{"compound": "BaAl2Ti2O8", "space_group": "P-3, no. 147", "method": "ML-hybrid DFT (HSE06)", "estimated energy band gap [eV]": 6.37}
{"compound": "In3CrTe6", "space_group": "P-31m", "method": "ML-HSE06+D3", "estimated energy band gap [eV]": 0.23}
{"compound": "MgIn2SiN4", "space_group": "R3m, no. 160", "method": "an ML model of an optimally tuned hybrid", "estimated energy band gap [eV]": 1.89}
{"compound": "LiPd4O5", "space_group": "Pmmm, no. 47", "method": "ML-hybrid DFT (HSE06)", "estimated energy band gap [eV]": 0.00}
{"compound": "FrK2Ag3As2", "space_group": "R-3m", "method": "ML-hybrid DFT (HSE06)", "estimated energy band gap [eV]": 1.65}
{"compound": "Rb4Li4BeZn3H12F4", "space_group": "Pnma, no. 62", "method": "ML-hybrid DFT (HSE06)", "estimated energy band gap [eV]": 5.20}
{"compound": "YAu6Ir", "space_group": "C2/m, no. 12", "method": "ML-hybrid DFT (HSE06)", "estimated energy band gap [eV]": 0.00}
{"compound": "RaLa4Mo3O13", "space_group": "P6_3, no. 173", "method": "ML-hybrid DFT (HSE06)", "estimated energy band gap [eV]": 1.67}
{"compound": "In7Co6Pd7", "space_group": "Im-3m, no. 229", "method": "ML-hybrid DFT (HSE06)", "estimated energy band gap [eV]": 0.00}
{"compound": "C16H22O2", "space_group": "P-1, no. 2", "method": "ML-GW (G0W0 from r2SCAN)", "estimated energy band gap [eV]": 5.76}
{"compound": "Ag2HfTeO6", "space_group": "Fm-3m, no. 225", "method": "ML-G0W0 with spin-orbit coupling", "estimated energy band gap [eV]": 3.72}
{"compound": "YbYV2O8", "space_group": "P-1", "method": "ML-hybrid DFT (HSE06)", "estimated energy band gap [eV]": 4.15}